Predictions of a model fitted to DFT (not calculations):

## R-3m SnSb2Te4(0001) on I41/amd CaCrO4(101)
ML-r2SCAN+rVV10 with HSE06 band edges results
valence-band edge of SnSb2Te4 above that of CaCrO4: 2.35 eV

## cubic Cs2PbCl6(111) on top of hexagonal MoS2(0001)
ML-r2SCAN+rVV10 with HSE06 band edges results
valence-band edge of Cs2PbCl6 above that of MoS2: -1.98 eV